Approximate values from a learned model:

[ML-r²SCAN+rVV10] F-43m AlP(110) on Cmcm LaRh(010) (remark: this method failed a lab check): W_sep = 1.69 J/m2
[ML-r²SCAN] LaC2/diamond (100) Schottky junction: specific interface energy γi = 3.58 J/m2